formula	space group	functional	electron-polaron binding energy Eb [meV]
CaGa₂GePbO₈	C2/c	ML-DFT-r2SCAN	101
ZnS₂O₅	Pbcn	ML-DFT-r2SCAN	233
NaP₄N₇	Pnma	ML-DFT-r2SCAN	176
Ba2InO3H	P4/nmm	ML-DFT-r2SCAN	132